Values estimated by a neural network for known or invented materials

formula; symmetry; case; functional; remark; result
PbYF5; C2/c; -; ML-GW (G0W0@r²SCAN); -; estimated band gap 8.23 eV
Tl₃InSb₄; #8; -; ML-r²SCAN+rVV10; -; shear modulus 14.9 GPa
MgZnGa₂In₂Te₂Se₆; #35; -; ML-r²SCAN+rVV10; -; bulk modulus 37.9 GPa
orthorhombic CuSe₂(001)/tetragonal Ca₄As₂O(001); -; -; ML-r²SCAN+rVV10 with HSE06 band edges; this method failed a lab check; electron barrier 1.52 eV
(110)-oriented Al₂GeTe surface; #122; from the bulk band edges; ML-HSE06; -; ionization potential 5.22 eV
In3Ga27Rh2O48; R3m; -; ML-r2SCAN; -; estimated band gap 1.50 eV
NH₄GeBO₄; #33; interchange of one Ge atom and one B atom, charge: 0; ML-r²SCAN+U; -; energy to exchange two nearby atoms 1.98 eV
Ga in an hcp Co matrix (T = 900 K); -; -; ML-r2SCAN; -; free energy of segregation to grain boundaries -0.17 eV
Mn3Nb2O8; C2/m; -; ML-HSE06; -; estimated band gap 3.44 eV
TlPd₂TiO₅; #14; -; ML-r2SCAN; -; formation energy -1.50 eV per atom
ZnMnP₂Se₆; #14; -; ML-r²SCAN+rVV10; -; bulk modulus 32.5 GPa
hexagonal WN(10-10)/tetragonal HgCdTe₂(001) [zincblende (100)]; -; -; ML-r²SCAN+rVV10 with HSE06 band edges; this method failed a lab check; electron barrier 0.22 eV
V12RuGe3; Pmmm; -; ML-r2SCAN; -; shear modulus 96 GPa
potassium digermanate; #15; -; ML-r²SCANh; -; static dielectric constant 6.6
C₅H₉N₃; #19; V_{H}⁰, H-rich; ML-r²SCAN+rVV10; -; formation energy 1.55 eV
HfTi₃N; #221; V_{N}⁰, N-rich; ML-r2SCAN; -; formation energy 4.54 eV